compound & space group & system & functional & remark & result \\
\hline
YBS$_{3}$O$_{12}$ & C2/c & substitutional Al on the B site (Al$_\text{B}$), in the growth that favours it most & ML-r²SCAN with HSE06 band edges & further charges may be stable & formation energy ΔE$_{f}$ with the Fermi level at the center of the bandgap 0.55 eV \\
(11$\bar{2}$6)-oriented Sr$_{3}$V$_{2}$S$_{8}$ surface & R$\bar{3}$c & - & ML-r²SCAN+rVV10 & - & surface energy 0.48 J/m2 \\